{"formula": "Ca2LuGa3Ni", "sg": "P-31m", "xc": "ML-r²SCAN", "log moment slope with log volume": 0.6}
{"formula": "Sn4Pt3MgCa2", "sg": "P-4m2", "xc": "ML-r²SCAN", "interband ε2 (1.5 eV)": 15}